Within an ML model of a dielectric-dependent hybrid + spin-orbit coupling, the β-Al0.25In0.25Ga1.5O3/β-Al1.25In0.5Ga0.25O3 heterojunction, pseudomorphic on β-Al0.5Ga1.5O3(001) (remark: this method failed a lab check) is found to have a valence-band offset (first layer minus the second layer) of 0.10 eV.
Y2In/Ge (001) was studied in ML-r2SCAN, where its interfacial energy σ equals -1.37 J m-2.
Within an ML model of a dielectric-dependent hybrid + spin-orbit coupling, the SrTi0.25Hf0.75O3/LaSc0.75Al0.25O3 heterojunction, pseudomorphic on SrTiO3(001) (remark: this method failed a lab check) is found to have a conduction-band offset (second layer minus the first layer) of 1.65 eV.
1L h-BN on a TiSe2 electrode was studied in ML-r2SCAN+rVV10 with HSE06 band edges (remark: this method failed a lab check), where its Ec − EF at the interface equals 3.99 eV.
Pt3Si/Cd2SeTe (001) was studied in ML-r2SCAN with HSE06 band edges (remark: this method failed a lab check), where its Ec − EF at the interface equals 0.20 eV.
Sc2C in P-3m1 was studied in ML-r2SCAN, where its plasma energy ħω_p equals 2.21 eV.
Within ML-r2SCAN, Sn and Nb on each other's sites in LaNbSn2 in Pmmm (charge: 0) is found to have an energy cost of swapping two nearby atoms of 1.60 eV.
Within ML-r2SCAN+U, RaCr2O6 in Cmcm is found to have a shear modulus μ of 24.2 GPa.
KGdCuO3 (potassium gadolinium copper oxide) in P2_1/m, monoclinic was studied in ML-r2SCAN+U, where its heat of formation equals -2.22 eV per atom.
Within ML-r2SCAN, amorphous Ge25Se65Te10 (remark: a learned potential made the glass) is found to have a dielectric constant κ (static) of 9.1.
The Au–Cd antisite pair in CdAuS2 (cadmium gold sulfide) in Cmmm, orthorhombic (charge: 0) was studied in ML-r2SCAN, where its energy cost of swapping two nearby atoms equals 0.65 eV.
In0.5625Al0.4375P/Si0.5Ge0.5 on Ge(110) was studied in ML-HSE06 + spin-orbit coupling (remark: this method failed a lab check), where its valence-band offset (first layer minus the second layer) equals -0.88 eV.
Within ML-r2SCAN, Sr4LaCr2Ge8 (strontium lanthanum chromium germanide) in Cmm2, orthorhombic is found to have a plasma energy ħω_p of 1.80 eV.
K2Co(SeO3)2 in C2/m was studied in ML-HSE06, where its predicted band gap equals 4.45 eV.
the Bi3AgNi3Ti6Sb8 (0001) surface in P-3m1, trigonal was studied in ML-PBEsol, where its workfunction equals 4.22 eV.
Within an ML model of a dielectric-dependent hybrid + spin-orbit coupling, the La0.5Bi0.5Sc0.5In0.5O3/Ca0.5Ba0.5HfO3 heterojunction, pseudomorphic on LaSc0.5Lu0.5O3(001) (remark: this method failed a lab check) is found to have a conduction-band offset (second layer minus the first layer) of 0.88 eV.
Within ML-r2SCAN+U, HoSc3Cr4O12 (holmium scandium chromium oxide) in Pm, monoclinic (remark: 4f levels left out) is found to have a predicted band gap of 3.06 eV.
Phosphorus diffusion via vacancies in Sn3As3P in I2_13, cubic (ion charge: -3, path: the easiest) was studied in ML-r2SCAN+rVV10 on a learned potential's paths, where its diffusion barrier equals 1.28 eV.
Within ML-r2SCAN+rVV10, BaYCu2Sn2 intermetallic in I4/mmm, tetragonal is found to have a heat of formation of -0.54 eV per atom.
Within ML-r2SCAN+U, ZnIn2TiO6 (zinc indium titanium oxide) in P1, triclinic (remark: without LO-TO splitting) is found to have a highest phonon wavenumber at q = 0 (without LO–TO splitting) of 695 cm-1.
Within ML-r2SCAN, Ba3Mn2RuO9 in R-3m is found to have a B0 of 121 GPa.
In2AsTe4 in C222, orthorhombic was studied in ML-r2SCAN, where its B0 equals 19.2 GPa.
Within ML-r2SCAN, Ba and Sc on each other's sites in Ba3Sc2O6 in I4/mmm (charge: 0) is found to have an energy cost of swapping two nearby atoms of 3.03 eV.
Within ML-r2SCAN, KMgAs (potassium magnesium arsenide) in P6_3/mmc, hexagonal is found to have a r2SCAN high-frequency relative permittivity of 6.22.